Y3Ni2Si3 (Cmcm), (010) surface | ML-r²SCAN | Cl adsorption energy (r2SCAN): -2.62 eV
Fe3Ir (1 1 0) surface (Fm-3m) | ML-RPBE | E_ads(H) from RPBE: -0.51 eV
Ni2N (1 0 1) surface (P4/mmm) | ML-r²SCAN | H adsorption energy (r2SCAN): -0.49 eV
Zn8FeSc3O9N3 (1 0 -2) surface (P1) | an ML model of the study of adsorption in HSE06 (starting from r2SCAN's structures) | DFT-HSE06 adsorption energy of atomic nitrogen: 1.67 eV
CaC4Sb3 (Pnma), (201) surface | an ML model of the study of adsorption in HSE06 (starting from r2SCAN's structures) | DFT-HSE06 adsorption energy of atomic oxygen: 0.01 eV
NbZn (P4/mmm), (101) surface | ML-BEEF-vdW, on RPBE's structures | BEEF-vdW adsorption energy of OOH: 2.30 eV
Mg2TiAl5 (1 1 0) surface (I4/mmm) | ML-RPBE | E_ads(O) from RPBE: -1.67 eV
Mg9Ti2V6Cu4 (C2/m), (101) surface | ML-RPBE | E_ads(N) from RPBE: -1.92 eV
BeCrIn2Pd9 (0 1 0) surface (C2/m) | ML-RPBE | energy of adsorption of CO (GGA-RPBE): -1.23 eV
Sc4HfPt5 (1 0 1) surface (P4/mmm) | an ML model of the study of adsorption in HSE06+D4 (starting from r2SCAN's structures) | ΔE_S* (HSE06+D4): -2.92 eV
Yb2Zr2Co5Ge5 (0 0 1) surface (P-42m) | ML-r²SCAN | CH3 adsorption energy using the regularized-restored SCAN (r²SCAN) functional: 0.14 eV
KBi3O4Cl2 (0 1 0) surface (Cmcm) | ML-r²SCAN | O adsorption energy (r2SCAN): 3.22 eV
KSrFe3O6 (C2221), (011) surface | ML-RPBE | E_ads(H) from RPBE: -0.85 eV
Sr4MnO5 (0 0 1) surface (I4/m) | ML-BEEF-vdW, on RPBE's structures | BEEF-vdW chlorine adsorption energy E_ads: -1.29 eV
La6P2NS3 (C2/m), (100) surface | an ML model of the study of adsorption in HSE06 (starting from r2SCAN's structures) | DFT-HSE06 adsorption energy of atomic fluorine: -2.32 eV
Al4Ga8AgSn3 (P2), (101) surface | ML-BEEF-vdW, on RPBE's structures | BEEF-vdW sulfur adsorption energy E_ads: -1.17 eV